Machine-learning estimates for possibly hypothetical materials (not first-principles results)

## film of TiCu on Si(111)
ML-DFT (r2SCAN) results
interface energy per unit area: -0.38 J m⁻²

## LiInN (#187), at 300 K
ML-DFT (r2SCAN) results
isotopically pure lattice thermal conductivity: 13.6 W/(m K)

## Mn2CoZn (#1)
ML-DFT (r2SCAN) results
modulus of rigidity: 64 GPa

## Cu3Au(111) on YVO4(110) (zircon structure)
ML-r2SCAN+rVV10 with HSE06 band edges results
φ_Bn: 0.38 eV

## C10H4O4Pb (#2)
ML-r2SCAN+rVV10 results
electron band mass: 3.8 m0

## TaRh3 on 6H-SiC(000-1)
ML-DFT (r2SCAN) results
interface energy per unit area: 1.00 J m⁻²

## CaAlB14 (#166)
ML-DFT (r2SCAN) results
enthalpy of formation: -0.18 eV/atom

## Mg5HfAu6 (#71)
ML-DFT (r2SCAN) results
estimated energy gap: 0.00 eV

## film of CuZn(110) on LiAlO2(100)
ML-r2SCAN+rVV10 results
remark: this method failed a lab check
work of separation W_sep: 0.45 J m⁻²

## InP/GaAs0.4375P0.1875Sb0.375, pseudomorphic on InP(110)
ML-HSE06 + SOC results
remark: this method failed a lab check
ΔE_c (GaAs0.4375P0.1875Sb0.375 relative to InP): 0.03 eV

## Be2Al2Fe2Cu2TeO12 (R3m)
ML-DFT (r2SCAN) results
estimated energy gap: 0.54 eV

## Ru(0001) on NaF(001) (rock salt structure)
ML-r2SCAN+rVV10 with HSE06 band edges results
φ_Bn: 4.35 eV

## CaHf2Mn2Si2PbSe12 (#157)
ML-DFT (r2SCAN) results
bulk modulus: 27.1 GPa

## amorphous Al81Ba19 oxide
ML-r2SCAN+rVV10 results
remark: a learned potential made the glass
elastic modulus: 97 GPa

## Na5Sr7Al39Si7Ge4 (P4/nmm)
ML-r2SCAN+rVV10 results
bulk modulus: 58 GPa

## Au2O(CN2)2 (#15), v_O migration, ion charge: -2, path: the easiest
ML-r2SCAN on a learned potential's paths results
migration energy: 1.53 eV

## Hf5MgSn2 (Cm), (001) surface
ML-DFT (r2SCAN) results
surface energy γ: 1.43 J m⁻²

## film of Hf2Si on GaSb(110)
ML-DFT (r2SCAN) results
interface energy per unit area: 0.97 J m⁻²

## In0.4375Al0.5625As0.875P0.125/MgSe0.75Te0.25, pseudomorphic on ZnSe(001)
ML-HSE06 + SOC results
remark: this method failed a lab check
ΔE_v (In0.4375Al0.5625As0.875P0.125 relative to MgSe0.75Te0.25): 0.80 eV

## BaZnOS(0 1 0) surface (#29), from the bulk band edges
ML-DFT (r2SCAN) results
ionisation energy: 5.46 eV

## Si3Ag4CO10 (P63mc)
ML-DFT (r2SCAN) results
optical dielectric constant: 3.39

## ScVO3 (#15)
ML-hybrid DFT (HSE06) results
optical dielectric constant: 4.58

## Bi (#166), dilute Mn dopant
ML-r2SCAN+rVV10 results
E_sol relative to the pure solute element: 1.04 eV

## Na3HSe2O8(0 0 1) surface (#15), from the bulk band edges
ML-DFT (r2SCAN) results
ionisation energy: 7.13 eV